formula  space group  system  theory  result
GaMgN$_2$ (10$\bar{1}$4) surface  R$\bar{3}$  -  ML-r2SCAN  *CH$_3$ adsorption energy ΔE from r2SCAN -0.23 eV
Ti3Ni2  I4/mmm  (001) surface  an ML model of the study of adsorption in HSE06+D4 (starting from r2SCAN's structures)  H adsorption energy (HSE06+D4) -1.03 eV
HfNb$_2$C$_2$ (02$\bar{2}$1) surface  R$\bar{3}$m  -  ML-RPBE  DFT-RPBE adsorption energy E$_{ads}$ of C 0.95 eV
Ti7IrO16  Immm  (010) surface  ML-RPBE  DFT-RPBE adsorption energy E$_{ads}$ of S 1.03 eV
Sr3Mg3AlAs5  P3  (01-11) surface  ML-RPBE  NH$_2$ adsorption energy (RPBE) -0.01 eV
W$_3$Se$_4$ (10$\bar{1}$1) surface  R$\bar{3}$  -  an ML model of the study of adsorption in HSE06+D4 (starting from r2SCAN+rVV10's structures)  E$_{ads}$ of CO (HSE06+D4) -1.34 eV
LiMgBiCr$_2$MnO$_8$ (20$\bar{1}$) surface  C2/m  -  ML-RPBE  DFT-RPBE adsorption energy E$_{ads}$ of H -0.49 eV
Ca$_2$ThAl$_8$Zn$_5$Pt (112) surface  P4/mmm  -  ML-r2SCAN  r²SCAN ΔE$_{ads}$(H) -0.55 eV
LaCo$_2$P$_2$ (001) surface  I4/mmm  -  ML-r2SCAN  *CH$_3$ adsorption energy ΔE from r2SCAN 0.07 eV
Hg$_3$BeS$_4$ (001) surface  I$\bar{4}$2m  -  an ML model of the study of adsorption in HSE06 (starting from r2SCAN's structures)  N adsorption energy (HSE06) 2.43 eV
Sb3Si  I-42d  (001) surface  ML-RPBE  DFT-RPBE adsorption energy E$_{ads}$ of O 0.33 eV
Ca2GdRh6Ge6  Fmmm  (133) surface  ML-r2SCAN  *NH$_3$ adsorption energy ΔE from r2SCAN -1.16 eV